Estimated by a model fitted to DFT

We ran surrogate r2SCAN+rVV10 on the AgAuF4(110)/CuAlSe2(110) interface and found that its work of separation W_sep is 1.3 J/m².
We ran surrogate r2SCAN+rVV10 on P213 CoSi(111) on I4/mcm CoSn2(100) and found that its work of separation W_sep is 2.5 J/m².